Estimates for ideal, clean interfaces

tetragonal NbRu (111)/monoclinic Ga$_{4}$GeO$_{8}$ (20$\bar{1}$) was studied in ML-estimated r²SCAN+rVV10 (remark: this method failed a lab check: work of separation), where its W$_{sep}$ equals 1.52 J/m2.